Estimated by a model fitted to DFT

a film of P-6m2 WC(10-10) on I23 Bi₁₂SiO₂₀(110) was studied in estimated r2SCAN+rVV10 (remark: this method failed a lab check: work of separation), where its W_sep equals 0.61 J m-2. Within estimated r2SCAN+rVV10, a film of Fm-3m ZrN(100) on Pm-3m TmIn₃(111) is found to have a W_sep of 1.62 J m-2. a film of Pbca ZnAs(100) on R-3c LaAlO₃(01-12) was studied in estimated r2SCAN+rVV10, where its W_sep equals 1.41 J m-2. Within estimated r2SCAN+rVV10, a film of P4/mmm CoPt(001) on Pm-3m YZn(111) is found to have a W_sep of 3.91 J m-2. Within estimated r2SCAN+rVV10, F-43m BeSe(111)A on Fm-3m Cs2SnCl6(111) is found to have a W_sep of 0.42 J m-2. Within estimated r2SCAN+rVV10, Ir(111) on Si-ended CoSi(111) (FeSi structure) (remark: this method has passed no lab check, and failed one on pairs that react) is found to have a W_sep of 4.1 J m-2. Within estimated r2SCAN+rVV10, a film of Pa-3 MgTe₂(100) on Cmcm CsCuO(100) is found to have a W_sep of 0.46 J m-2. Within estimated r2SCAN+rVV10, the Pd(001)/Co-ended FeSi-type CoSi(111) interface (remark: this method has passed no lab check, and failed one on pairs that react) is found to have a W_sep of 3.98 J m-2. Within estimated r2SCAN+rVV10, a film of P6₃/mmc Sr(0001) on Cmcm MgTi₂O₅(001) (remark: this method failed a lab check: work of separation) is found to have a W_sep of 1.67 J m-2. Within estimated r2SCAN+rVV10, the Au(111)/In₂O₃(0001) (corundum type) interface (remark: this method failed a lab check: a work of adhesion's change between two substrates) is found to have a W_sep of 1.16 J m-2. Within estimated r2SCAN+rVV10, the CuPd(110)/rock salt-type NaF(001) interface (remark: this method failed a lab check: a work of adhesion's change between two substrates) is found to have a W_sep of 0.48 J m-2. I4/mmm In(110) on I4/mmm Ba2ZrO4(001) was studied in estimated r2SCAN+rVV10 (remark: this method failed a lab check: work of separation), where its W_sep equals 0.65 J m-2. the Sc(0001)/delafossite-type PtCoO₂(01−12) interface was studied in estimated r2SCAN+rVV10 (remark: this method has passed no lab check, and failed one on pairs that react), where its W_sep equals 4.34 J m-2. Within estimated r2SCAN+rVV10, F-43m BAs(100) on Fm-3m LuN(100) is found to have a W_sep of 2.6 J m-2. Within estimated r2SCAN+rVV10, CuPd(110) on ZnAl2O4(001) (spinel structure) (remark: this method failed a lab check: a work of adhesion's change between two substrates) is found to have a W_sep of 1.32 J m-2. a film of P6₃/mmc Hf(0001) on Fm-3m Rh(110) was studied in estimated r2SCAN+rVV10, where its W_sep equals 6.28 J m-2.